Surrogate-model predictions

Q: What does surrogate HSE06 give for a phosphorus atom occupying an oxygen site next to scandium at an aluminum site in alpha-Al2O3?
A: The binding energy at E_F = mid-gap is 0.23 eV.

Task: estimate the ML-estimated HSE06 result for a single Mn interstitial directly beside a single O vacancy in rutile TiO2 [P42/mnm].
Answer: binding energy of the +1 complex 0.49 eV

Q: What does ML-estimated HSE06 give for a complex of Zn in place of one Ge atom and a V_Ge vacancy in tetragonal GeO2?
A: The stabilization energy of the pair in Zn_Ge(+1) + v_Ge(0) → Zn_Ge–v_Ge(+1) is 1.64 eV.

Task: estimate the ML-HSE06 result for a sodium interstitial beside a titanium atom occupying a hafnium site in monoclinic HfO2 [P21/c].
Answer: fixed-charge binding energy for Ti_Hf(0) + Na_i(+1) → Ti_Hf–Na_i(+1) 0.38 eV

Task: estimate the estimated HSE06 result for the In_Ga-Te_N complex in wurtzite GaN [P63mc].
Answer: binding energy for all-neutral constituents -0.1 eV

Task: estimate the ML-estimated HSE06 result for the Te_P-Cr_i pair in cubic InP [F-43m].
Answer: complex binding energy, Te_P(+1) + Cr_i(0) → Te_P–Cr_i(+1) 0.13 eV

Q: What does ML-estimated HSE06 give for Ta on the In site next to an O_i interstitial in InGaZnO4 [P2/m] (an ordered alloy)?
A: The energy released by the reaction Ta_In(+2) + O_i(-2) → Ta_In–O_i(0) is 2.01 eV.

Q: What does surrogate HSE06 give for a single Si vacancy and substitutional P on the Si site side by side in 4H-SiC [P63mc]?
A: The binding energy (positive if they attract) (Fermi level at the valence band's top) is 0.03 eV.

Q: What does estimated HSE06 give for the Cl_Se-Mg_W complex in 2H-WSe2 [P63/mmc]?
A: The binding energy (positive if they attract) (Cl_Se(+1) + Mg_W(-3) → Cl_Se–Mg_W(-2)) is 2.03 eV.

Q: What does ML-HSE06 give for Sc on the Zn sublattice and the Li-on-Zn substitution on neighbouring sites in wurtzite ZnO [P63mc]?
A: The neutral complex dissociation energy is 2.99 eV.

Q: What does ML-HSE06 give for the C_As-Mg_Ga complex in zinc-blende GaAs?
A: The equilibrium binding energy at the conduction band's bottom is -0.15 eV.

Task: estimate the ML-HSE06 result for B on Si's site next to I on N's site in β-Si3N4 [P63/m].
Answer: binding energy of the -1 complex 1.32 eV

Q: What does estimated HSE06 give for a single F atom replacing O with a single Si atom replacing O as its nearest neighbour in monoclinic ZrO2 [P21/c]?
A: The complex binding energy with E_F at mid-gap is -0.28 eV.

Q: What does ML-HSE06 give for N on B's site next to Ti on B's site in bulk hexagonal BN?
A: The neutral complex dissociation energy is 1.22 eV.

Q: What does ML-HSE06 give for the F_Si-V_Si pair in silicon?
A: The binding energy (positive if they attract) (Fermi level at mid-gap) is 3.4 eV.

Task: estimate the ML-predicted HSE06 result for K substituting for C immediately neighbouring the Sc_C substitutional defect in C [Fd-3m].
Answer: fixed-charge binding energy (q = -1) 6.21 eV

Q: What does estimated HSE06 give for the nearest-neighbour configuration of As occupying one Zn site and F substituting for Se in zinc-blende ZnSe?
A: The binding energy associated with As_Zn(+1) + F_Se(+1) → As_Zn–F_Se(+2) is 0.25 eV.

Q: What does ML-HSE06 give for Cd replacing a Si atom paired with substitutional Zr on the Si sublattice in low quartz (SiO2)?
A: The binding energy (attraction positive) for Cd_Si(-2) + Zr_Si(0) → Cd_Si–Zr_Si(-2) is -0.03 eV.

Q: What does surrogate HSE06 give for Re on Zr's site next to interstitial H in Hf0.5Zr0.5O2 in hafnia's polar orthorhombic form, with Hf and Zr in alternate (001) planes?
A: The binding energy (positive if they attract) (between neutral defects) is 1.43 eV.

Task: estimate the ML-predicted HSE06 result for Hf replacing an In atom paired with a S atom occupying an O site in bixbyite In2O3 [Ia-3].
Answer: E_B (neutral) -0.27 eV

Task: estimate the surrogate HSE06 result for Cu in place of one B atom next to substitutional Nb on the B sublattice in zinc-blende BAs.
Answer: stabilization energy of the pair in Cu_B(-1) + Nb_B(+2) → Cu_B–Nb_B(+1) 1.03 eV

Q: What does ML-estimated HSE06 give for Sn on Hf's site next to Y on Si's site in HfSiO4 [I41/amd]?
A: The reaction energy gain for Sn_Hf(0) + Y_Si(+2) → Sn_Hf–Y_Si(+2) is 0.43 eV.

Task: estimate the ML-HSE06 result for Ba on Ga's site next to O on Sb's site in zinc-blende GaSb [F-43m].
Answer: binding energy of the 0 complex 1.63 eV

Q: What does ML-estimated HSE06 give for a Ga_i interstitial beside Ta replacing a Ga atom in β-Ga2O3?
A: The pair binding energy (Ta_Ga(+1) + Ga_i(+2) → Ta_Ga–Ga_i(+3)) is 0.37 eV.

Task: estimate the estimated HSE06 result for the F_O-W_La pair in A-La2O3.
Answer: binding energy (positive if they attract) (F_O(0) + W_La(-3) → F_O–W_La(-3)) 0.81 eV

Q: What does ML-estimated HSE06 give for the Li_Al substitutional defect paired with Si on the N sublattice at nearest-neighbour distance in wurtzite AlN?
A: The defect-pair binding energy for Li_Al(+1) + Si_N(+3) → Li_Al–Si_N(+4) is 6.35 eV.

Task: estimate the ML-predicted HSE06 result for the 1NN complex of the Al_Si substitutional defect with one Te atom in place of a host N atom in orthorhombic Si2N2O.
Answer: complex binding energy, Al_Si(+1) + Te_N(+2) → Al_Si–Te_N(+3) 2.04 eV